Estimates, from a fitted model

For each compound: ML-estimated elastic constant C44 [GPa]; ML-estimated Debye temperature [kelvin]; ML-estimated shear modulus [GPa]; ML-estimated formation enthalpy [eV/atom]; ML-estimated bulk modulus K [GPa]
Pt12Zr 90 244 75 -0.26 263
Nb0.55W0.45 68 320 80 -0.06 232
RhCu 119 359 69 0.03 191
AlF6Y 31.5 474 45.2 -4.2 67
MoC (molybdenum monocarbide) 246 756 238 -0.19 351
AlO3Sr 86 563 80 -3.1 156
Cs0.25Rb0.75 (space group Im-3m) 1.44 50.9 0.82 -0.02 2.38
V0.92Cr0.08 34.3 405 48.0 -0.02 170
Al0.14W0.86 122 350 131 0.01 288
Gd2Te7Zr2 22.9 189 23.8 -1.3 40.2
Cl11Hg5K4 7.3 134 6.9 -1.3 16.4
BaNiPb0.3Sn2.7 (space group I4mm) 32.9 230 30.1 -0.52 60
GeRb4Te4 6.5 125 6.4 -0.9 12.8
PbMg0.16Ta0.84O3 66 315 54 -2.4 110
Al0.8Co6.32Ru0.0704W0.8096 155 454 98 -0.09 207
Ag3Rb3Sb2 10.9 142 8.9 -0.33 18.9
V0.1Nb0.9Ge2 (space group P6222) 110 471 115 -0.34 154
Hf0.52Y0.48O1.909 94 510 96 -3.9 175
CoGdSn 56 275 47.1 -0.56 91
B2CHoV2 117 592 132 -0.70 190
Fe0.2Mn0.8 123 423 75 -0.04 124
Al4CdCl18Cu2 5.8 177 6.4 -1.5 12.2
AgBr3Fe 5.7 140 8.4 -0.69 20.8
Ti0.8Ta0.2B1.97 259 1002 258 -1.0 258
La1.9Nd0.1O3 53 355 45.2 -3.7 116
MnS2Si 19.2 325 27.2 -0.80 44.9
Zn0.74Fe0.18Mg0.08Al1.9Ru0.1O4 137 712 96 -3.0 207
Fe0.5Ni3.5 128 458 85 -0.08 187
Ca0.8Sb0.2 19.1 244 16.5 -0.62 27.4
Pb0.98Sn0.02 15.1 104 10.5 -0.03 41.9
Zn2Pd 38.8 291 37.2 -0.45 119
FPSn 18.7 245 18.5 -1.2 30.7